Throughout this document, values are a machine-learned model's estimates of what the named functional would produce, not calculations or measurements. Some random noise has been added.

For the sequential binding energy (energy with which the preformed neutral cluster holds one further neutral interstitial) of the defect in germanium made by adding an interstitial N atom to the AsV complex, ML-HSE06 yields 3.2 eV.
For an adsorbed Zr atom and Sn occupying one Te site in adjacent positions in the monolayer MoTe2 lattice (remark: all defects neutral), ML-HSE06 gives the defect-pair binding energy as -0.2 eV.
For the nearest-neighbour pair of the Sn-on-Cu substitution and substitutional S on the O site in cuprite Cu2O, the pair binding energy (energy of the isolated neutral defects minus that of the neutral pair) expected from ML-HSE06 is -0.1 eV.
With exchange and correlation described by ML-HSE06, the pair binding energy for the first-neighbour pair formed by the Pd_i defect and Br occupying one O site in ZrSiO4 (remark: all defects neutral) is 0.59 eV.
Within ML-HSE06, the defect-defect binding energy for substitutional O on the Ge site and a single Zr interstitial side by side in SiGe (F-43m) (remark: all defects neutral) comes to about 2.6 eV.
For an interstitial Ti atom and one P atom in place of a host Si atom side by side in HfSiO4 (I41/amd), the binding energy (separated minus paired, all defects neutral) at the ML-HSE06 level of theory is 0.3 eV.
Here the pair dissociation energy (energy needed to split the neutral pair into isolated neutral defects) for the product of an interstitial F atom falling into the Ge vacancy in SiGe, ordered as zinc blende (the real alloy is random) is given by ML-HSE06 as 2.18 eV.
[ML-r2SCAN] The relaxed work of separation for Ca(001)/B-ended ZrB2(0001) (aluminium diboride structure) with F at a dose of 9.6e14 cm^-2 between film and substrate (remark: not checked against measurements) is 3.0 J/m2.
This section concerns the nearest-neighbour configuration of S occupying one Ge site and P on the Si sublattice in SiGe (remark: all defects neutral), whose pair binding energy in ML-HSE06 is 1.31 eV.
ML-r2SCAN predicts the interfacial segregation energy (energy at the preferred interface site, taking the semiconductor interior as zero) for an extra O atom between lattice sites at the interface of amorphous Sc0.9Hf0.1O1.55 on Si(001) (remark: an idealized interface; a learned potential made the glass) to be about -1.31 eV.
We consider the Au(111)/Ta2Si(112) (CuAl2 structure) interface after the addition of S at a dose of 1.0e15 cm^-2 (remark: this method has passed no lab check, and failed one on pairs that react), for which the ML-r2SCAN+rVV10 work of separation is 0.6 J/m².
For RuAl(110) on YOF(0001) (rhombohedral oxyfluoride structure) with an amount of H equivalent to 3/4 ML between them (remark: this method failed a lab check: a work of adhesion's change between two substrates), we find the ML-r2SCAN+rVV10 relaxed adhesion energy (work per area to split the interface, minimized over which surface keeps the impurity) to be about 0.54 J/m2.
